Machine-learning estimates, not calculations

Formula, Theory, Remark, Work of separation [J/m²]
Pd (001) on top of HfSi₂ (111), ML-estimated r2SCAN+rVV10, "this method has passed no lab check, and failed one on pairs that react", 4.43